Approximate values: calculated results with some random noise added.

Based on approximate HSE06, the metastable transition level above valence band (+1/0) for a nearest-neighbor v_O–F_O pair in sinoite (disilicon dinitride oxide) is estimated at 5.06 eV.
If you need the metastable transition level above valence band (+4/+3) for Mo on In's site next to N on O's site in bixbyite In2O3 (Ia-3) (remark: the host may rearrange around Mo_In–N_O(+4)), approximate r²SCAN gives 0.02 eV.
The approximate HSE06 prediction for the metastable transition level above valence band (+1/0) of a nearest-neighbor Ge_Si–As_Si pair in α-quartz silicon dioxide (P3221) is about 4.5 eV.
The approximate HSE06 metastable transition level above valence band (0/-1) for a nearest-neighbor v_In–Mg_Zn pair in IGZO (P2/m, ordered alloy) (remark: the host may rearrange around Mg_Zn–v_In(0); Mg_Zn–v_In can rearrange into a lower defect) is 1.26 eV.
System: Sc on Si's site next to interstitial F in 4H-SiC (P63mc); functional: approximate r²SCAN; metastable transition level above valence band (0/-1): 0.8 eV.
